Estimates, from a fitted model

# ML-estimated bandgap [eV]; ML-estimated Young's modulus [gigapascals]; ML-estimated bulk modulus K [GPa]
SmBrI$_{0.98}$F$_{0.02}$, 1.7 28.0 20.6
Na2CdSnSe4, 2.1 27.5 25.4
GeSb$_4$Te$_3$Se$_3$, 0.54 50 41.9
Mn$_4$SiSe$_6$, 2.4 51 46.9
Li2YbSb2, 0.45 49.3 39.2
Bi2MoI2O11, 3.0 64 53
Fe$_{0.17}$Zr$_{0.95}$Cs$_{0.05}$Se$_2$, 0.50 57 42.9
Nb2Sb2PbO9, 2.9 115 75
KAgTe, 1.5 35.8 25.7
Zn$_2$NBr$_{0.97}$I$_{0.03}$, 3.2 80 70
CaNiPt$_3$O$_8$ [R$\bar{3}$m], 2.0 124 92
SbRhSe$_4$ [C2/m], 0.9 60 45.6
Zr2TlSe5, 0.8 48.0 37.3
PrErO$_3$ [Pnma], 5.4 185 152
KAl3Zn2O7, 4.8 122 94
La$_{0.95}$Pr$_{0.05}$Cl$_3$, 6.8 41.6 37.7
SrK$_4$(BO$_3$)$_2$, 4.9 47.4 45.2
CsVS$_3$, 1.3 19.2 15.0
Sm$_2$Ba$_3$In$_6$As$_4$Se$_{25}$, 1.8 41.4 30.1
CsYb$_7$Se$_{11}$, 1.4 59 55
Cu$_{0.735}$Ga$_{0.2485}$In$_{0.4615}$Ge$_{0.285}$S$_2$, 1.9 69 60
N$_3$Na$_3$O$_{14}$Sn$_2$W, 3.5 52 40.8
SrHf$_4$Te$_3$Se$_6$, 0.69 56 37.4
Gd0.75Nd0.25BSb2O8, 3.6 134 125